At the ML-DFT (r2SCAN) level, AgSF5 (C2/c) shows an electron effective mass of 1.6 mₑ.